formula, space group, functional, rms band velocity at the Fermi level [×10⁵ m/s]
cubic V3Pt2C (vanadium platinum carbide), P4132, ML-DFT (r2SCAN), 1.8
trigonal Ba-Mg-Au-Al compound BaMgAu2Al2, P-3m1, ML-DFT (r2SCAN), 7.6
rhombohedral La8GeAs3S4, R-3m, ML-DFT (r2SCAN), 6.6
tetragonal Fe-Rh compound FeRh4, I4/mmm, ML-DFT (r2SCAN), 3.5
monoclinic ThIr2As (thorium iridium arsenide), P21/c, ML-DFT (r2SCAN), 3.2
orthorhombic Ca3Ni2O7 (calcium nickel oxide), Cmc21, ML-r2SCAN+U, 1.5
CsK2Co4As4, I-43m, ML-DFT (r2SCAN), 2.2
Hf4Tl2C3, C2/m, ML-DFT (r2SCAN), 5.6
triclinic La3TaBe2Nb2Ga8, P1, ML-DFT (r2SCAN), 3.0
rhombohedral Sc-Bi-Pd-Pt compound Sc24Bi3Pd4Pt8, R3m, ML-DFT (r2SCAN), 1.4
Ta3CSe3, R-3, ML-DFT (r2SCAN), 2.9
SnAu6Te, P4/mmm, ML-DFT (r2SCAN), 8
tetragonal Ba-Ag compound Ba4Ag3, P4/mmm, ML-DFT (r2SCAN), 4.1
cubic Ti2Pd6N (titanium palladium nitride), Fm-3m, ML-DFT (r2SCAN), 2.2
hexagonal Pu5Sb3Se, P63/mcm, ML-DFT (r2SCAN), 1.3
orthorhombic In31AgP8N24, Cmmm, ML-DFT (r2SCAN), 3.2
orthorhombic Y6GaSn9Pt2Rh4, Pmm2, ML-DFT (r2SCAN), 4.7
Ir3B2, R-3c, ML-DFT (r2SCAN), 5.1
orthorhombic Sc-Co-Al compound Sc3Co3Al, Cmcm, ML-DFT (r2SCAN), 2.8
orthorhombic TiCoN3 (titanium cobalt nitride), Pmma, ML-DFT (r2SCAN), 3.1
orthorhombic Ba-Cu-Al compound BaCu4Al, Cmmm, ML-DFT (r2SCAN), 6.1
Hf6PN, P-31c, ML-DFT (r2SCAN), 2.3
orthorhombic Ni2PtS4 (nickel platinum sulfide), Imma, ML-DFT (r2SCAN), 3.1
monoclinic Sc6C2O3Cl, C2/m, ML-DFT (r2SCAN), 4.3
Y4Ta3Al, R-3m, ML-DFT (r2SCAN), 2.9
hexagonal Sr-La-In compound SrLaIn, P63/mmc, ML-DFT (r2SCAN), 3.4
tetragonal Ti-Ta-Mo-Rh compound TiTaMoRh, P4mm, ML-DFT (r2SCAN), 4.2
tetragonal Ti-Nb-Co compound Ti4NbCo, P4/mmm, ML-DFT (r2SCAN), 2.9
rhombohedral Ba-Ni-Cu-Sn compound Ba2NiCuSn6, R-3m, ML-DFT (r2SCAN), 5.4
monoclinic La-Pt-In compound La2Pt4In3, C2/m, ML-DFT (r2SCAN), 5.0
monoclinic Ba4GaI3 (barium gallium iodide), P2/c, ML-r2SCAN+rVV10, 2.2
orthorhombic SrRh3BAs, Cmcm, ML-DFT (r2SCAN), 3.6